At the ML-r²SCAN and HSE06 level, rhombohedral Ag2 F17 Mg3 Rh1 (R-3, no. 148) shows a static k value of 5.99.
According to ML-r²SCAN, a largely disordered La electrode on a-ZrO2 (remark: a learned potential made the glass) has a work of separation with slabs frozen at the interface geometry of 4.24 J m⁻².
At the ML-r²SCAN level, an amorphous SiO2–HfO2 dielectric stack whose thorium oxide interlayer contains 10.9×10¹⁴ cations per square centimetre (remark: a learned potential made the glass; this method failed a lab check; the HfO2 is largely crystalline) shows a threshold-voltage change (ΔVTH) of -0.413 V.
According to ML-HSE, orthorhombic Al35 La2 P40 Sc3 (Pmn2_1, no. 31) has an estimated band gap of 1.62 eV.
At the ML-r²SCAN level, the Si(110)–ScZn12 interface, with Ge segregation shows an interfacial energy σ of 0.85 J m⁻².
According to ML-r²SCAN, the hexagonal Ba1 Ge2 (0001) surface (P6/mmm, no. 191) has a work function Φ of 2.90 eV.
At the ML-r²SCAN on a learned potential's paths level, V_Ba migration in monoclinic Ba1 Se5 Sn1 Zn1 (P2_1/m, no. 11) (ion charge: 1, path: the easiest) shows an E_mig of 1.22 eV.
At the ML-r²SCAN level, the (110) surface of Na3(SeO4)F (P-43m) shows an ionization energy of 6.67 eV.
According to ML-r²SCAN, amorphous Ta0.66Si0.24Ti0.1O1.29N0.69 (remark: a learned potential made the glass) has a form. energy of -2.19 eV per atom.
According to ML-r²SCAN, orthorhombic Ag5 Cl4 F2 Se1 (Amm2, no. 38) has an estimated band gap of 0.00 eV.
At the ML-r²SCAN with HSE06 band edges level, interstitial Al in Ca3AlF9 (Pnma) (in the growth that favours it most) (remark: further charges may be stable) shows a formation energy with the Fermi level at midgap of -0.12 eV.
According to ML-r²SCAN+rVV10, TaC2O6 (Imma) has a compression modulus of 53 GPa.
At the ML-HSE level, trigonal Al1 F6 Na1 Pb1 (P-31c, no. 163) shows an estimated band gap of 6.66 eV.
At the ML-r²SCAN level, Pd4Au (I4/m) shows a formation energy of -0.04 eV per atom.
According to ML-RPBE, the monoclinic Au2 Ca1 Sn2 (001) surface (C2/m, no. 12) has a RPBE adsorption energy of H of 0.19 eV.
At the ML-r²SCAN level, trigonal Mo3 Nb3 Pd3 Se15 Tl1 (P-3m1, no. 164) shows a shear elastic modulus of 17.2 GPa.
According to ML-r²SCAN, tetragonal Ag3 La2 Sn4 Ti1 (P-4m2, no. 115) has a plasma frequency ωp of 2.46 eV.
According to ML-r²SCAN+rVV10 with HSE06 band edges, a Pd(111) coating on GaPO4(01−12) (berlinite structure) has a Schottky barrier Φn of 2.86 eV.
At the ML-r²SCAN with HSE06 band edges level, the point defect H_i in orthorhombic Ga1 S6 Y3 (Cmc2_1, no. 36) (optimal growth conditions for forming the defect) (remark: further charges may be stable) shows a formation energy with the Fermi level at midgap of 1.49 eV.
According to ML-r²SCAN, monoclinic Rh1 Sn1 Zr1 (Cm, no. 8) (remark: without LO-TO splitting) has a highest-frequency Γ mode without LO–TO splitting of 217 1/cm.
At the ML-r²SCAN level, Ba4Sr2Sn5PtO18 (R3m) shows a compression modulus of 154 GPa.
According to ML-r²SCAN, the diamond(100)–PdSi interface has an interfacial energy σ of 3.91 J m⁻².
At the ML-r²SCAN+rVV10 on a learned potential's paths level, interstitial Sb (Sb_i) diffusion in rhombohedral Sb4 Se3 (R-3m, no. 166) (path: the easiest) shows an E_mig of 0.50 eV.
At the ML-r²SCAN level, AgFe3Al3 (Aea2) shows an estimated band gap of 0.00 eV.
According to ML-r²SCAN with HSE06 band edges, Nb3Pb on InGaAs2(001) (remark: this method failed a lab check) has a Schottky barrier Φn of -0.06 eV.
At the ML-r²SCAN+rVV10 level, monoclinic Al2 As2 Hg1 Sb3 Tl1 (P2/c, no. 13) shows a Tr(κL)/3 of the isotopically pure material at 300 K (BTE, r2SCAN functional) of 0.71 W/mK.
At the ML-HSE level, triclinic Cd6 Cl17 In4 K2 P7 (P-1, no. 2) shows a clamped-ion dielectric permittivity ε(∞) of 4.02.
At the ML-r²SCAN level, the AlGaN2(000-1)–GdSi2 interface shows an interfacial energy σ of 0.37 J m⁻².
At the ML model of a dielectric-dependent hybrid with spin–orbit coupling level, LaGaO3/NaSbO3 on AgNbO3(001) (remark: this method failed a lab check) shows a conduction-band edge of the second layer above that of the first layer of -3.21 eV.
According to ML-r²SCAN, cubic Ca1 La3 Te4 (Pm-3m, no. 221) has a compression modulus of 54 GPa.
At the ML-r²SCAN level, orthorhombic Al1 Cu1 O4 Rh1 (Pnma, no. 62) shows a shear elastic modulus of 83 GPa.
At the ML-r²SCAN level, monoclinic H1 Lu1 O5 Ra2 Sn1 (C2/c, no. 15) shows an estimated band gap of 3.74 eV.